These calculated values have been blurred a little, so none is exact.

The short answer is that the approximate HSE06+SOC valence band offset ΔE_v (positive if lower in InP) for an InAs1−xPx (x = 0.4375)/InP heterostructure grown on InP(001) is about 0.46 eV.
Entry for vacancy-assisted diffusion of substitutional Re on Al sites in Al (remark: The lowest form has the vacancy as far from the guest as the definition allows, so they may repel, and be kept together only by the definition): approximate DFT-r2SCAN highest TS energy among impurity hops = 3.23 eV.
Checked the approximate DFT-r2SCAN upper bound on the 3D migration barrier for Mg migration by the vacancy mechanism in BeO (P63mc, wurtzite, on Be's site, paired with a vacancy of Be, charge -2) and got 1.79 eV.
The table lists the approximate DFT-HSE06 binding energy E_b for n-type limit, E_F = E_c (> 0 is attractive) for a vacancy–Al defect pair (v(O)–Al(Ge)) in alpha-quartz GeO2 (P3121) as -0.6 eV.
Modelling Ga substituting for Si in plane 3 (site 1, 4 Si neighbors) at the a-Ti0.50Si0.50/Si interface, sample 1 with approximate HSE06+SOC, one finds that the electron SBH shift is about 0.28 eV.
What does approximate DFT-HSE06 give for the valence band offset ΔE_v (positive if lower in Si) of the heterojunction formed by Si0.75Ge0.25 on (001)-oriented Si (remark: the alloy is an ordered stand-in)? 0.29 eV.
The table lists the approximate r2SCAN+rVV10 work of separation for Ir2P(111) grown on YOF(0001) (remark: this method failed a lab check: work of separation) as 0.35 J/m2.
